# Predictions of a model fitted to DFT (not first-principles results)

crystal  symmetry  system  method  remark  result
ZrMo2 on Ga2AsP(110)  -  -  ML-r²SCAN with HSE06 band edges  this method failed a lab check  Schottky barrier height for electrons 0.91 eV
Nb$_{14}$Ru$_{3}$O$_{39}$  No. 14  lithium-for-oxygen substitution  ML-DD-RSH-CAM  further charges may be stable  (0/1-) charge transition level above the VBM 1.76 eV
Ac$_{3}$Hf$_{2}$TaNiO$_{12}$  No. 8  -  ML-HSE06  -  ΔH$_{f}$ -3.31 eV atom⁻¹
magnesia (11$\bar{2}$) surface  No. 12  from the bulk band edges  ML-r²SCAN+U  -  valence band maximum below the vacuum level 5.34 eV